Lu3Si5/AlGaN2(10-10) | ML-r2SCAN with HSE06 band edges (remark: this method failed a lab check) | Φ_Bn 1.54 eV